Task: estimate the ML-r²SCAN with HSE06 band edges result for a Nb dopant on a Hf site (NbHf) in Hf2Y2O5Se2 (I4/mmm, #139) (remark: further charges may be stable).
Answer: ε(+1/0) − E_v 1.47 eV

Task: estimate the ML-DFT (r2SCAN) result for a dilute Sr impurity in Au (I-43m, #217).
Answer: E_sol relative to the pure solute element -1.48 eV

Task: estimate the ML model of a dielectric-dependent hybrid + SOC result for β-Al1.5Ga0.5O3/β-In0.25Ga1.75O3 on β-Ga2O3(001) (remark: this method failed a lab check).
Answer: valence band offset of β-Al1.5Ga0.5O3 with respect to β-In0.25Ga1.75O3 -0.28 eV

Task: estimate the ML-hybrid DFT (HSE06) result for a Hf self-interstitial (Hf_i) in TiHf3O8 (I-42m, #121) (remark: further charges may be stable).
Answer: ε(+1/0) − E_v 4.44 eV

Q: What does ML-DFT (r2SCAN) give for the MgTa/ZrO2 interface (remark: a learned potential made the glass; this method failed a lab check)?
A: The metal gate effective work function is 3.53 eV.

Task: estimate the ML-DFT (r2SCAN) result for amorphous SiYAlOxNy (Si:Y:Al = 64:27:9, O:N = 92:8) (remark: a learned potential made the glass).
Answer: predicted bandgap with tail states 4.12 eV

Task: estimate the ML-DFT (r2SCAN) result for NiBi2 on a c-BN(110) substrate.
Answer: interfacial energy 3.53 J/m^2

Task: estimate the ML-DFT (r2SCAN) result for the (001) surface of Sc2Ir5P2 (P4/mmm).
Answer: surface energy 1.39 J/m^2